Machine-learning estimates, not calculations

Formula	Symmetry	System	Theory	Remark	Result
AlN	-	vanadium interstitial next to hafnium substituting for aluminum	ML-estimated HSE06	-	E$_{bind}$ ($\mathrm{Hf_{Al}}^{+}$ + $\mathrm{vanadium_{i}}^{2+}$ -> ($\mathrm{Hf_{Al}}$-$\mathrm{vanadium_{i}}$)$^{3+}$, energy cost of separating the pair) -0.9 eV
4H-SiC	-	($\mathrm{Cl_{i}}$ + $\mathrm{O_{C}}$) complex	ML-HSE06	shallow levels aren't counted	ε(+/−) − E$_v$ 2.94 eV
wurtzite BeO	P6$_3$mc, #186	($\mathrm{Na_{i}}$ + $\mathrm{Cr_{i}}$) complex	ML-HSE06	shallow levels aren't counted	ε(+/0) − E$_v$ 7.24 eV
wurtzite GaN	P63mc	interstitial Cu next to interstitial Li	surrogate HSE06	-	E$_{bind}$ (E$_F$ at the CBM, energy cost of separating the pair) 1 eV
tetragonal GeO$_2$	-	($\mathrm{H_{i}}$ + $\mathrm{In_{Ge}}$) complex	ML-HSE06	-	E$_{bind}$ ($\mathrm{In_{Ge}}^{-}$ + $\mathrm{H_{i}}^{+}$ -> ($\mathrm{In_{Ge}}$-$\mathrm{H_{i}}$)$^{0}$, energy cost of separating the pair) 0.56 eV
rhombohedral LaAlO3	R-3c	Mg on Al's site next to Sc on La's site	surrogate HSE06	shallow levels aren't counted	ε(2+/+) − E$_v$ 0.12 eV
cubic diamond (C)	-	($\mathrm{Se_{C}}$ + $\mathrm{Mg_{C}}$) complex	ML-HSE06	-	E$_{bind}$ (neutral pair from neutral constituents, energy cost of separating the pair) 6.79 eV
Si	-	($\mathrm{Ni_{i}}$ + $\mathrm{Na_{i}}$) complex	ML-estimated HSE06	-	E$_{bind}$ ($\mathrm{Na_{i}}^{+}$ + $\mathrm{Ni_{i}}^{0}$ -> ($\mathrm{Na_{i}}$-$\mathrm{Ni_{i}}$)$^{+}$, energy cost of separating the pair) 0.06 eV
ferroelectric orthorhombic HfO$_2$	-	($\mathrm{Sr_{Hf}}$ + $\mathrm{Ca_{Hf}}$) complex	estimated HSE06	-	E$_{bind}$ (E$_F$ at the CBM, energy cost of separating the pair) -0.6 eV
molybdenite (MoS$_2$)	P6$_3$/mmc, #194	($\mathrm{Zn_{Mo}}$ + $\mathrm{N_{S}}$) complex	ML-estimated HSE06	shallow levels aren't counted	ε(0/−) − E$_v$ 0.19 eV
fluorite CaF$_2$	-	($\mathrm{Te_{F}}$ + $\mathrm{S_{F}}$) complex	ML-estimated HSE06	-	E$_{bind}$ ($\mathrm{S_{F}}^{+}$ + $\mathrm{Te_{F}}^{+}$ -> ($\mathrm{S_{F}}$-$\mathrm{Te_{F}}$)$^{2+}$, energy cost of separating the pair) 2.8 eV
CdTe	-	$\mathrm{V_{Cd}}$-mediated $\mathrm{Si_{Cd}}$ diffusion, doubly negative	ML-estimated r²SCAN	-	migration barrier 1.88 eV
antiferrodistortive SrTiO$_3$	-	($\mathrm{Re_{Sr}}$ + $\mathrm{Ga_{Ti}}$) complex	ML-predicted HSE06	-	E$_{bind}$ (Fermi level at the host's own trapped hole's level, energy cost of separating the pair) 0.23 eV
monoclinic ZrO$_2$	P2$_1$/c, #14	($\mathrm{Zr_{i}}$ + $\mathrm{H_{i}}$) complex	estimated HSE06	-	E$_{bind}$ ($\mathrm{H_{i}}^{-}$ + $\mathrm{Zr_{i}}^{+}$ -> ($\mathrm{H_{i}}$-$\mathrm{Zr_{i}}$)$^{0}$, energy cost of separating the pair) 1.06 eV
Ge	-	vanadium interstitial next to silicon at a substitutional site	ML-estimated HSE06	-	E$_{bind}$ ($\mathrm{Si_{Ge}}^{0}$ + $\mathrm{vanadium_{i}}^{+}$ -> ($\mathrm{Si_{Ge}}$-$\mathrm{vanadium_{i}}$)$^{+}$, energy cost of separating the pair) 0.12 eV
GaAs	-	($\mathrm{Ni_{i}}$ + $\mathrm{Ge_{Ga}}$) complex	estimated HSE06	-	E$_{bind}$ (E$_F$ at the VBM, energy cost of separating the pair) -0.24 eV